Machine-learning estimates, not calculations

## Ta2GaC (0001) [P63/mmc] on top of ZrRu (110) [Pm-3m]
estimated r2SCAN+rVV10 results
work of interfacial separation: 5.1 J m⁻²

## TiAl3 (101) [I4/mmm] on top of Na3OCl (110) [Pm-3m]
estimated r2SCAN+rVV10 results
remark: this method failed a lab check: work of separation
work of interfacial separation: 1.4 J m⁻²

## P4/mbm Nb3B2(110) on P63/mmc Zr2InN(0001)
estimated r2SCAN+rVV10 results
work of interfacial separation: 4.9 J m⁻²

## PtIn2 (111) [Fm-3m] on top of V5Si3 (101) [I4/mcm]
estimated r2SCAN+rVV10 results
work of interfacial separation: 2.5 J m⁻²

## CoAl (110) [Pm-3m] on top of Y4C5 (010) [Pbam]
estimated r2SCAN+rVV10 results
work of interfacial separation: 3 J m⁻²

## Mo (110) [Im-3m] on top of ScB2 (11-20) [P6/mmm]
estimated r2SCAN+rVV10 results
work of interfacial separation: 4.3 J m⁻²

## P2/c MgWO4(010) on Pnma Sr2Ge(100)
estimated r2SCAN+rVV10 results
work of interfacial separation: 0.9 J m⁻²

## Ti3AlN (100) [Pm-3m] on top of TaNi3 (001) [Pmmn]
estimated r2SCAN+rVV10 results
work of interfacial separation: 4 J m⁻²

## F-43m SiGe(110) on Pm-3m KMgH3(110)
estimated r2SCAN+rVV10 results
work of interfacial separation: 1.6 J m⁻²

## Co2MnGa (100) [Fm-3m] on top of PtGe (001) [Pnma]
estimated r2SCAN+rVV10 results
work of interfacial separation: 3.3 J m⁻²

## Li2Te (111) [Fm-3m] on top of BaO (100) [Fm-3m]
estimated r2SCAN+rVV10 results
work of interfacial separation: 0.7 J m⁻²

## Sn (101) [I41/amd] on top of MoGe2 (001) [Pnma]
estimated r2SCAN+rVV10 results
work of interfacial separation: 2.3 J m⁻²

## Nb3Sn (111) [Pm-3n] on top of Sc2C (0001) [P-3m1]
estimated r2SCAN+rVV10 results
work of interfacial separation: 2.6 J m⁻²

## Mn5Ge3 (10-10) [P63/mcm] on top of LaCuOSe (100) [P4/nmm]
estimated r2SCAN+rVV10 results
remark: this method failed a lab check: work of separation
work of interfacial separation: 1.1 J m⁻²

## I4/mmm Gd2BiO2(103) on Pmn21 AgCu2PS4(010)
estimated r2SCAN+rVV10 results
remark: this method failed a lab check: work of separation
work of interfacial separation: 0.8 J m⁻²

## Al (001) bonded to AlN (11−20)
estimated r2SCAN+rVV10 results
remark: this method failed its lab check
work of separation (WoS): 2 J m⁻²

## I4/mmm Pt2Si(100) on P-421m BaTe3(101)
estimated r2SCAN+rVV10 results
remark: this method failed a lab check: work of separation
work of interfacial separation: 1.2 J m⁻²

## Cmcm SrSn(111) on I4/mmm ZrAl3(001)
estimated r2SCAN+rVV10 results
work of interfacial separation: 1.4 J m⁻²

## Pt3Sn (111) bonded to ε-TaN-type TaN (11−20)
estimated r2SCAN+rVV10 results
remark: this method has passed no lab check, and failed one on pairs that react
work of separation (WoS): 1.5 J m⁻²

## MgPd (100) [Pm-3m] on top of Cu (111) [Fm-3m]
estimated r2SCAN+rVV10 results
work of interfacial separation: 3.1 J m⁻²

## V2GaC (0001) [P63/mmc] on top of LaSb (100) [Fm-3m]
estimated r2SCAN+rVV10 results
work of interfacial separation: 2.5 J m⁻²

## PtTe2 (0001) [P-3m1] on top of Zr5Al3C (0001) [P63/mcm]
estimated r2SCAN+rVV10 results
work of interfacial separation: 2.1 J m⁻²

## LaPd3 (110) [Pm-3m] on top of NdPdBi (110) [F-43m]
estimated r2SCAN+rVV10 results
remark: this method failed a lab check: work of separation
work of interfacial separation: 2.4 J m⁻²

## NbGa3 (001) [I4/mmm] on top of La2Sn2O7 (100) [Fd-3m]
estimated r2SCAN+rVV10 results
remark: this method failed a lab check: work of separation
work of interfacial separation: 1.4 J m⁻²

## ZrRu (100) [Pm-3m] on top of Ta2C (10-10) [P-3m1]
estimated r2SCAN+rVV10 results
work of interfacial separation: 6.1 J m⁻²

## TaTe4 (100) [P4/mcc] on top of InSb (100) [F-43m]
estimated r2SCAN+rVV10 results
remark: this method failed a lab check: work of separation
work of interfacial separation: 0.9 J m⁻²

## Ru (10-10) [P63/mmc] on top of In2Si2O7 (010) [C2/m]
estimated r2SCAN+rVV10 results
remark: this method failed a lab check: work of separation
work of interfacial separation: 2 J m⁻²

## Mo (110) [Im-3m] on top of NaYS2 (0001) [R-3m]
estimated r2SCAN+rVV10 results
remark: this method failed a lab check: work of separation
work of interfacial separation: 0.4 J m⁻²

## BaAu2P4 (001) [Fddd] on top of YF3 (010) [Pnma]
estimated r2SCAN+rVV10 results
work of interfacial separation: 0.3 J m⁻²

## P-3m1 TiTe2(0001) on I4/mmm Gd2BiO2(001)
estimated r2SCAN+rVV10 results
work of interfacial separation: 1.8 J m⁻²

## K2PtCl4 (201) [P4/mmm] on top of LiCl (100) [Fm-3m]
estimated r2SCAN+rVV10 results
work of interfacial separation: 0.2 J m⁻²

## R-3m BaTiF6(10-10) on I-42d CaGeN2(110)
estimated r2SCAN+rVV10 results
work of interfacial separation: 1 J m⁻²